Surrogate-model predictions (not calculations)

When a P-on-Zn antisite defect in ZnPO3F in P-1, No. 2 (at the chemical potential limit most favorable to the defect) is calculated with ML-r2SCAN with HSE06 band edges (remark: further charges may be stable), the formation energy with Fermi level in mid gap is 1.89 eV. We ran an ML model of the study of a defect (r2SCAN, against HSE06's band edges) on substitutional P on the O site in anhydrous carnotite (KUVO6) (remark: further charges may be stable) and found that its defect's formation energy in mid-gap, under the growth that favours it is 5.06 eV.